# ML estimates for known or invented materials

Co2BiYSe5 in Cmcm was studied in ML-r2SCAN+rVV10 (remark: without LO-TO splitting), where its highest optical phonon frequency at Γ equals 249 cm^-1.

HfRb2F6 in P-3m1 was studied in ML-r2SCAN (remark: without LO-TO splitting), where its highest optical phonon frequency at Γ equals 581 cm^-1.

GeIr3O6 in R-3 was studied in ML-r2SCAN (remark: without LO-TO splitting), where its highest optical phonon frequency at Γ equals 699 cm^-1.

PbSr4O5 in I4 was studied in ML-r2SCAN (remark: without LO-TO splitting), where its highest optical phonon frequency at Γ equals 375 cm^-1.

MnBe6S8 in Fm-3m was studied in ML-r2SCAN (remark: without LO-TO splitting), where its highest optical phonon frequency at Γ equals 545 cm^-1.

Within ML-r2SCAN, CuGeP in P21/c (remark: without LO-TO splitting) is found to have a highest optical phonon frequency at Γ of 398 cm^-1.

Within ML-r2SCAN+U, Zn3Co9Te2S6O12 in I-42d (remark: without LO-TO splitting) is found to have a highest optical phonon frequency at Γ of 707 cm^-1.

CsMn2I5 in C2/m was studied in ML-r2SCAN+rVV10 (remark: without LO-TO splitting), where its highest optical phonon frequency at Γ equals 184 cm^-1.